Estimates from a network trained on simulations for real and hypothetical materials:

| Compound | Space group | Case | Method | Remark | (0/1-) CTL above the VBM [eV] |
|---|---|---|---|---|---|
| InGeS3 | P-31m | N on S's site | ML-r2SCAN with HSE06 band edges | further charges may be stable | 0.87 |
| ordered Mg₀.₂₅Zn₀.₇₅Se | No. 215 | Zn-on-Se antisite | ML-hybrid DFT (HSE06) | further charges may be stable | 2.46 |
| Ta₂Ca₂O₇ | No. 12 | Mn-for-Ta substitution | ML-DD-RSH-CAM | further charges may be stable | 2.78 |
| Sr₇ZrB₆O₁₈ | No. 148 | O vacancy | ML-r2SCAN with HSE06 band edges | further charges may be stable | 5.40 |
| Sc₂La₂CaO₇ | No. 136 | Sr-for-Ca substitution | ML-r2SCAN with HSE06 band edges | further charges may be stable | 5.23 |
| RuBiSe | No. 14 | N-for-Se substitution | ML-r2SCAN with HSE06 band edges | further charges may be stable | 0.61 |
| NbCuCO₅ | No. 2 | Cu-on-C antisite | ML-r2SCAN with HSE06 band edges | further charges may be stable | 0.94 |
| Ga₂CaS₄ | No. 70 | Ga-on-Ca antisite | ML-r2SCAN with HSE06 band edges | further charges may be stable | 1.52 |
| CaIr2P2 | P3221 | S on P's site | ML-hybrid DFT (HSE06) | further charges may be stable | 0.57 |
| Hf₃SiO₈ | No. 121 | O vacancy | ML-hybrid DFT (HSE06) | further charges may be stable | 5.61 |
| ordered Ga₀.₇₅In₀.₂₅P | No. 121 | Zn-for-P substitution | ML-hybrid DFT (HSE06) | further charges may be stable | 1.11 |
| Ta₂MgSr₃O₉ | No. 164 | Ag-for-Mg substitution | ML-r2SCAN with HSE06 band edges | further charges may be stable | 2.10 |
| Sr5Se4S | Pm | F on S's site | ML-r2SCAN+rVV10 with HSE06 band edges | further charges may be stable | 3.29 |
| Mg₅SeS₃O | No. 24 | B-for-Mg substitution | ML-hybrid DFT (HSE06) | further charges may be stable | 3.62 |
| V₂O₉Te₂ | No. 14 | Ga-for-vanadium substitution | ML-DD-RSH-CAM | further charges may be stable | 1.77 |
| LaV₂O₉I | No. 57 | N-for-O substitution | ML-r2SCAN with HSE06 band edges | further charges may be stable | 1.92 |
| WS₂ | No. 190 | S vacancy | ML-r2SCAN with HSE06 band edges | further charges may be stable | 1.19 |
| TiGe₇O₁₆ | No. 189 | O vacancy | ML-PBE0 | further charges may be stable | 4.43 |
| ordered Ge₀.₅Si₀.₅OsS₂ | No. 1 | In-for-Ge substitution | ML-r2SCAN+rVV10 with HSE06 band edges | further charges may be stable | 0.22 |
| aktashite (Hg₃Cu₆As₄S₁₂) | - | Mo-for-As substitution | ML-hybrid DFT (HSE06) | further charges may be stable | 1.00 |
| ordered Cd₀.₇₅Zn₀.₂₅Se | No. 215 | B-for-Cd substitution | ML-r2SCAN+rVV10 with HSE06 band edges | further charges may be stable | 2.03 |
| ordered ZnSiAs₁.₅P₀.₅ | No. 5 | P vacancy | ML-DD-RSH-CAM | further charges may be stable | 0.82 |
| ReSr₂LiN₄ | No. 11 | Li vacancy | ML-r2SCAN with HSE06 band edges | further charges may be stable | 0.62 |
| α-AlAsO₄ | - | Mg-for-Al substitution | ML-r2SCAN with HSE06 band edges | further charges may be stable | 2.25 |
| stannite SnCdCu₂Te₄ | - | Al-for-Sn substitution | ML-hybrid DFT (HSE06) | further charges may be stable | 0.04 |
| TmRbS₂ | No. 166 | Rb vacancy | ML-r2SCAN+rVV10 with HSE06 band edges | further charges may be stable; 4f levels left out | 0.34 |
| ordered BeS₀.₅Se₀.₅ | No. 160 | S-on-Be antisite | ML-r2SCAN+rVV10 with HSE06 band edges | further charges may be stable | 2.03 |
| GaMg₂PN₄ | No. 31 | Li-for-Mg substitution | ML-r2SCAN with HSE06 band edges | further charges may be stable | 1.03 |
| Sr4SiAs4 | P42/nmc | Si vacancy | ML-hybrid DFT (HSE06) | further charges may be stable | 0.86 |
| MgSe | No. 181 | Ag-for-Mg substitution | ML-r2SCAN+rVV10 with HSE06 band edges | further charges may be stable | 1.12 |
| Ti2Ni2AlBi | I-42d | C on Bi's site | ML-hybrid DFT (HSE06) | further charges may be stable | 0.23 |
| YAsO4 | I41/amd | Mg on Y's site | ML-r2SCAN with HSE06 band edges | further charges may be stable | 1.46 |